Machine-learning estimates, not calculations

At the ML-HSE06 level, P on the Zn sublattice with a vacant O site as its nearest neighbour in wurtzite ZnO [P63mc] shows an energy lowering upon pairing, P_Zn(+1) + v_O(0) → P_Zn–v_O(+1) of 0.21 eV.

At the estimated HSE06 level, Mg substituting for Ga paired with W in place of one Ga atom in β-Ga2O3 shows a pair binding energy (Mg_Ga(-1) + W_Ga(0) → Mg_Ga–W_Ga(-1)) of 0.03 eV.

At the ML-estimated HSE06 level, substitutional Si on the As sublattice paired with Zr on the Ga site in zinc-blende GaAs shows a complex binding energy with E_F at the conduction band's bottom of 0.4 eV.

According to ML-predicted HSE06, Y occupying one Si site in the first coordination shell of Lu substituting for Si in alpha-quartz SiO2 [P3221] has a binding energy at E_F = the valence band's top of 0.73 eV.

At the ML-HSE06 level, a single In atom replacing Zr as a nearest neighbour of one B atom in place of a host Zr atom in monoclinic ZrO2 shows a binding energy (positive if they attract) (B_Zr(+2) + In_Zr(0) → B_Zr–In_Zr(+2)) of 1.07 eV.

According to surrogate HSE06, interstitial hydrogen paired with a sodium interstitial in alpha-Al2O3 has an association energy for H_i(-1) + Na_i(-1) → H_i–Na_i(-2) of 0.25 eV.

At the ML-HSE06 level, Be replacing a Zn atom paired with Ca at a Zn site in InGaZnO4 [P2/m] (an ordered alloy) shows a binding energy (positive if they attract) (between neutral defects) of 0.19 eV.

According to surrogate HSE06, the first-neighbour pair formed by H at an interstitial site and C at an interstitial site in zinc-blende GaSb [F-43m] has a binding energy of the pair in charge state +1 of 1.25 eV.